These calculated values have been blurred a little, so none is exact.

Our approximate HSE06 with spin–orbit coupling estimate of the conduction band offset ΔE_c (positive if lower in Hg0.3125Zn0.375Cd0.3125S) for the Hg0.3125Zn0.375Cd0.3125S/Ge interface on a (110) GaAs substrate (remark: this method failed a lab check: barrier for electrons) is about 0.5 eV.
For the conduction band offset ΔE_c (positive if lower in Al0.8125Ga0.1875As0.0625Sb0.9375) for the Al0.8125Ga0.1875As0.0625Sb0.9375/AlGaSb (12.5% Al) interface on a (001) GaSb substrate, the approximate HSE06 with spin–orbit coupling value is -0.2 eV.
The approximate dielectric-dependent hybrid with spin–orbit coupling result for the conduction band offset ΔE_c (positive if lower in β-AlGaO3) of β-AlGaO3/β-AlIn0.25Ga0.75O3 on β-AlIn0.25Ga0.75O3(−201) is about -0.07 eV.
Going by approximate dielectric-dependent hybrid with spin–orbit coupling, the conduction band offset ΔE_c (positive if lower in Ba0.5Sr0.5HfO3) for the Ba0.5Sr0.5HfO3/La0.5Bi0.5ScO3 interface on a (001) Ba0.5Sr0.5HfO3 substrate (remark: this method failed a lab check: barrier for electrons) should be about -0.82 eV.
Approximate HSE06 with spin–orbit coupling conduction band offset ΔE_c (positive if lower in GaAs0.1875Sb0.8125) for the GaAsSb (81.25% Sb)/ZnMgSe (37.5% Zn) interface on a (110) InP substrate (remark: this method failed a lab check: barrier for electrons): -0.01 eV.
For Si0.09375Ge0.90625/ZnS0.5Se0.125Te0.375 on Ge(110) (remark: this method failed a lab check: barrier for electrons), approximate HSE06 with spin–orbit coupling gives the conduction band offset ΔE_c (positive if lower in Si0.09375Ge0.90625) as about 0.19 eV.
What does approximate HSE06 with spin–orbit coupling give for the conduction band offset ΔE_c (positive if lower in In0.1875Al0.8125As0.625Sb0.375) of the In0.1875Al0.8125As0.625Sb0.375/In0.5Al0.5As0.75Sb0.25 interface on a (110) InP substrate? about -0.26 eV.
The value we adopt for the approximate HSE06 with spin–orbit coupling conduction band offset ΔE_c (positive if lower in In0.0625Ga0.9375As0.5625Sb0.4375) of the In0.0625Ga0.9375As0.5625Sb0.4375/Al0.4375Ga0.5625As0.25Sb0.75 interface on a (001) InP substrate is about 0.5 eV.
If approximate HSE06 with spin–orbit coupling is used for the MgS0.5625Se0.1875Te0.25/HgMgS (68.75% Hg) interface on a (001) InP substrate, the resulting conduction band offset ΔE_c (positive if lower in MgS0.5625Se0.1875Te0.25) is -1.88 eV.
Applied to the Zn0.5625Cd0.4375Se0.1875Te0.8125/Hg0.6875Zn0.3125S0.0625Se0.9375 interface on a (001) ZnTe substrate, approximate HSE06 with spin–orbit coupling gives the conduction band offset ΔE_c (positive if lower in Zn0.5625Cd0.4375Se0.1875Te0.8125) as about -1.5 eV.
Turning to the AlGaN (37.5% Al)/AlGaN (6.25% Al) interface on a (0001) AlN substrate, the approximate HSE06 with spin–orbit coupling conduction band offset ΔE_c (positive if lower in Al0.375Ga0.625N) amounts to -0.3 eV.
The table lists the approximate HSE06 with spin–orbit coupling conduction band offset ΔE_c (positive if lower in In0.875Ga0.125Sb) for In0.875Ga0.125Sb/InSb on InSb(001) (remark: a layer has next to no gap) as about 0.1 eV.
What does approximate HSE06 with spin–orbit coupling give for the conduction band offset ΔE_c (positive if lower in In0.625Ga0.375As0.9375P0.0625) of the In0.625Ga0.375As0.9375P0.0625/In0.875Al0.125As0.375P0.625 interface on a (001) InP substrate? about 0.51 eV.
